Within ML-r2SCAN+rVV10, the PdBi2/ML antimonene junction is found to have an unrelaxed interfacial cleavage energy of 0.3 J/m2.
non-crystalline Zr0.44Mg0.31Hf0.25O1.05N0.43 was studied in ML-r2SCAN (remark: a learned potential made the glass), where its DC dielectric constant equals 22.
the nickel ditelluride/ML tin monoxide junction was studied in ML-r2SCAN+rVV10, where its unrelaxed interfacial cleavage energy equals 0.3 J/m2.
YNpNb in Pnma was studied in ML-r2SCAN, where its bulk elastic modulus equals 68 GPa.
Within ML-r2SCAN, a (001)-oriented BaCa2GaO4Cl surface in P-1, triclinic (from the bulk band edges) is found to have an ionization potential of 5.5 eV.
GdMgTl2 in P4/mmm was studied in ML-r2SCAN, where its modulus of rigidity (G) equals 29 GPa.
A neutral vacancy on the Cu sublattice in stannite CuZn2GaS4 (Cu-rich conditions) was studied in ML-r2SCAN+rVV10, where its formation enthalpy equals 0.9 eV.
Within ML-HSE06, a (010)-oriented Ag2Ti(SeO3)2Cl2 surface in Cmce, orthorhombic (from the bulk band edges) is found to have an ionization potential of 6.9 eV.
Ag2MgSnS4 in P-42m was studied in ML-r2SCAN (remark: without LO-TO splitting), where its highest phonon wavenumber at q = 0 (without LO–TO splitting) equals 361 1/cm.
non-crystalline Al13P20Te67 (at.%) was studied in ML-r2SCAN (remark: a learned potential made the glass), where its volumetric mass density equals 4.9 g cm⁻³.
Within ML-r2SCAN+rVV10, a (10-12)-oriented MnAl5 surface in P6/mmm, hexagonal is found to have a work function φ of 4.2 eV.
Within ML-RPBE, the (100) surface of LaCo in Pm-3m is found to have an Ead of N using RPBE of -1.4 eV.
A neutral vacancy on the Si sublattice in ScSi8 in I4/mmm, tetragonal (Si-rich conditions) was studied in ML-PBEsol, where its formation enthalpy equals 0.8 eV.
Ge8H7XeBrOF3 in P-1 was studied in ML-HSE06, where its predicted band gap equals 1.8 eV.
KTbS2(0001) deposited on ferroelectric orthorhombic hafnium oxide (100) was studied in ML-r2SCAN+rVV10 with HSE06 band edges (remark: 4f levels left out), where its band offset VBM(KTbS2) − VBM(HfO2) equals 5.2 eV.
HfTlCr2Co5P4 in R3 was studied in ML-r2SCAN, where its predicted band gap equals 0.0 eV.